* hexagonal Nb4I3As (P63/mmc): ML-DFT-r2SCAN plasma frequency 2.1 eV
* tetragonal SrSc3As3 (P4/nmm): ML-DFT-r2SCAN plasma frequency 2.0 eV
* monoclinic Ti5Zn6Cr5Cu15Pt (Cc): ML-DFT-r2SCAN plasma frequency 1.9 eV
* AlNi4Sn12Pt3Rh8 (R-3m): ML-DFT-r2SCAN plasma frequency 4.0 eV
* tetragonal Ta3Co2In (P4/mmm): ML-DFT-r2SCAN plasma frequency 3.3 eV
* orthorhombic Ca8Al3Sn3Sb4Rh2 (Pmm2): ML-DFT-r2SCAN plasma frequency 2.4 eV
* tetragonal In3ScRh4 (P4/mmm): ML-DFT-r2SCAN plasma frequency 3.8 eV
* tetragonal Rb3UPa2S6 (P4mm): ML-r²SCAN+rVV10 plasma frequency 1.0 eV